Surrogate-model predictions

GaAs, niobium substituting for gallium adjacent to zirconium substituting for gallium by ML-HSE06 (remark: shallow levels aren't counted) → transition level above valence band (+2/+1) 0.38 eV
Si, vacancy-mediated chromium diffusion on the silicon sublattice, q=+1 by ML-HSE06 → migration barrier 1.65 eV
SiC [F-43m], P migration by the interstitial mechanism, 3C, charge +5 by surrogate r²SCAN → migration barrier 4.04 eV
HfSiO4 [I41/amd], Cd migration by the interstitial mechanism, zircon-type, charge 0 by surrogate r²SCAN → migration barrier 0.24 eV